Estimated by a model fitted to DFT

1. cubic TaN(100) grown on tetragonal Ti<sub>2</sub>N(110): surrogate r2SCAN+rVV10 W<sub>sep</sub> 3.93 J/m2
2. Fm-3m LaBi(100) on P-3m1 ZrTe2(0001): surrogate r2SCAN+rVV10 W<sub>sep</sub> 0.61 J/m2
3. cubic TbMg(100) grown on orthorhombic TiSi(110): surrogate r2SCAN+rVV10 W<sub>sep</sub> 2.77 J/m2
4. cubic Co<sub>2</sub>FeGa(100) grown on cubic Rh<sub>2</sub>P(111): surrogate r2SCAN+rVV10 W<sub>sep</sub> 3.49 J/m2
5. Nb(110) deposited on In<sub>2</sub>O<sub>3</sub>(0001) (corundum type): surrogate r2SCAN+rVV10 (remark: this method failed a lab check: a work of adhesion's change between two substrates) W<sub>sep</sub> 3.47 J/m2
6. SiO<sub>2</sub>(001) [I-42d] grown on tetragonal HfO<sub>2</sub>(001): surrogate r2SCAN+rVV10 W<sub>sep</sub> 2.91 J/m2
7. orthorhombic GdScO<sub>3</sub>(110) grown on hexagonal MoS<sub>2</sub>(0001): surrogate r2SCAN+rVV10 W<sub>sep</sub> 0.48 J/m2
8. Pm-3m YPt3(110) on Fm-3m NaBr(100): surrogate r2SCAN+rVV10 (remark: this method failed a lab check: work of separation) W<sub>sep</sub> 0.69 J/m2
9. Pm-3m ZrRu(111) on Pm-3m CuAu3(100): surrogate r2SCAN+rVV10 W<sub>sep</sub> 3.67 J/m2
10. cubic NbN(100) grown on TiO<sub>2</sub>(100) [P4<sub>2</sub>/mnm]: surrogate r2SCAN+rVV10 (remark: this method failed a lab check: work of separation) W<sub>sep</sub> 1.43 J/m2
11. Ir(111) deposited on SiO<sub>2</sub>(110) (rutile type): surrogate r2SCAN+rVV10 (remark: this method failed a lab check: a work of adhesion's change between two substrates) W<sub>sep</sub> 0.82 J/m2
12. cubic LiGa(100) grown on trigonal Sb<sub>2</sub>Te(0001): surrogate r2SCAN+rVV10 W<sub>sep</sub> 0.87 J/m2